Estimated by a model fitted to DFT

With ML-predicted r²SCAN+rVV10, we obtain for the hexagonal La(0001)/tetragonal Pt3Ge(101) interface a work of separation of 3.83 J m⁻².

Calculations on the monoclinic MoO2(100)/monoclinic TaTe2(20-1) interface with ML-predicted r²SCAN+rVV10 yield a work of separation of 0.47 J m⁻².

Calculations on the face-centered cubic Al(111)/orthorhombic TiSi(210) interface with ML-predicted r²SCAN+rVV10 yield a work of separation of 2.08 J m⁻².

Calculations on Pnma Ni3B(010) on P63/mmc AuSn(0001) with ML-predicted r²SCAN+rVV10 yield a work of separation of 3.46 J m⁻².

Calculations on P42/mnm CoGa3(100) on P213 RhSi(110) with ML-predicted r²SCAN+rVV10 yield a work of separation of 2.63 J m⁻².

Calculations on the cubic TaN(100)/rhombohedral IrF3(01-12) interface with ML-predicted r²SCAN+rVV10 (remark: this method failed a lab check: work of separation) yield a work of separation of 2.57 J m⁻².

With ML-predicted r²SCAN+rVV10, we obtain for the rhombohedral Pt2Te3(0001)/orthorhombic Zr3AlN(001) interface a work of separation of 1.73 J m⁻².

Calculations on Pmn21 Cu2MgSiS4(010) on P3121 GeO2(10-10) with ML-predicted r²SCAN+rVV10 yield a work of separation of 0.95 J m⁻².